ML-r²SCAN gives the (10-1) surface of CaIrZn11 in C2/m a surface energy of 1.1 J/m2.
ML-r2SCAN with hybrid band edges predicts that amorphous Ga0.6Al0.4O1.5 on top of InGaAs2 (remark: a learned potential made the glass; this method failed a lab check) has an electron barrier of 1.4 eV.
ML-r²SCAN gives strontium nickel antimonide (SrNi4Sb2) in I4/mcm a formation energy of -0.4 eV/atom.
ML-r²SCAN gives PtGe2 on β-Ga2O3(100) an interface energy of 1.5 J/m².
ML-r²SCAN gives a-SiO2/a-HfO2 (Ti oxide layer) (remark: a learned potential made the glass; this method failed a lab check; the HfO2 is largely crystalline) a threshold shift of -0.09 V.
ML-HSE gives F replacing O (F_O) in gallium titanium oxide (Ga4TiO8) in C2/m (remark: further charges may be stable) a transition level above valence band (+1/0) of 3.6 eV.
an ML model of the study of a defect (r2SCAN, against HSE06's band edges) gives Mn replacing Ga (Mn_Ga) in lanthanum gallium oxide (La3Ga5O12) in Ia-3d (remark: further charges may be stable) a defect's formation energy in mid-gap, under the growth that favours it of 0.2 eV.
ML-r²SCAN gives Ca6TcO8 in Fm-3m (at 300 K) an isotopically pure lattice thermal conductivity of 10 W/(m K).
ML-HSE predicts that Sr2La2O5 in Cmcm (remark: without LO-TO splitting) has a highest zone-center phonon frequency of 531 cm-1.
ML-HSE06, on the structure from r2SCAN+U gives Cs2Fe2ZrCr6O24 in P-1 an electronic permittivity of 3.5.
ML-r²SCAN gives the neutral S vacancy (V_S) in Zr4P3S in R-3m (S-rich conditions) a formation energy of 3.7 eV.
ML-r²SCAN predicts that Ti2SbS (001) in P4/nmm has a work function of 4.5 eV.
ML-r2SCAN+U gives titanium tin oxide (TiSnO4) in Cmmm a shear modulus of 110 GPa.
ML-r²SCAN gives Co3GaSn5 in C2/m a plasma frequency of 2.4 eV.
ML-optB86b-vdW predicts that mercury cadmium sulfide (HgCd4S5) in I-4m2 has an estimated band gap of 0.6 eV.
ML-r²SCAN predicts that the La-Pt-Ni compound LaPt3Ni4 in P4/mmm has a shear modulus of 56 GPa.